Within ML-r²SCAN+rVV10, Fdd2 Y3Ge5(010) on Pnnm RuAs2(010) (remark: this method failed a lab check) is found to have a work of separation of 1.68 J/m².
rhombohedral RbSmS2(10-14) covered by half-Heusler ZrCoBi(100) was studied in ML-r²SCAN+rVV10 (remark: this method failed a lab check), where its work of separation equals 1.12 J/m².